At the ML-DFT-r2SCAN level, Ge₅PSc₈ (No. 82) shows a λ_dip (reflectance) of 438 nm. At the ML-DFT-r2SCAN level, Y₃CuS₂ (yttrium copper sulfide) (No. 71) shows an ε_1 at 633 nm of -0.2. At the ML-r2SCAN+rVV10 shifted to the HSE06 gap level, ClK₃O (No. 221) shows an energy at which direct absorption first reaches 10 per micrometre of 4.69 eV. According to ML-DFT-r2SCAN, UTeO₅ (uranyl tellurite) (No. 54) has a maximum on-site magnetic moment of 0.84 Bohr magnetons. According to ML-DFT-r2SCAN, CaWNi2In4 (Amm2) has an abs. cross section per particle volume (small sphere in water, 700–1350 nm) of 5.08 μm²/μm³. At the ML-r2SCAN+rVV10 level, Im-3m Li(100) on P-3m1 TiTe2(0001) shows a contact potential difference Φ(Li) − Φ(TiTe₂) of -2.08 eV. According to ML-DFT-r2SCAN, Mn₃FeIr₂ intermetallic (No. 1) has a net magnetic moment μ of 0.001 μB per atom. According to ML-r2SCAN+rVV10 shifted to the HSE06 gap, MoSe₂Te₂W (No. 187) has a static refractive index n(0) of 3.74. At the ML-r2SCAN+rVV10 level, Al2In2S3 (I4/m) shows a Young modulus of 34.1 GPa. According to ML-DFT-r2SCAN, CaAg₂Sn₃ intermetallic (No. 62) has a volume per atom of 24.8 Å³ per atom. At the ML-DFT-r2SCAN level, Ni₅PdPt₆ intermetallic (No. 71) shows a Debye sound velocity v_D of 2.65 km/s. At the ML-r2SCAN+D4 level, HoIr3Te2 (P-3m1) shows a volume per atom of 20.5 Å³ per atom.